Surrogate-model predictions

Si, Sr(Si)–Pt(Si) complex; ML-HSE; complex binding energy (positive = bound) for neutral pair from neutral constituents: 1.77 eV